BaEr4O12Sb2, ML-estimated longitudinal sound speed: 5.9 km/s (RT)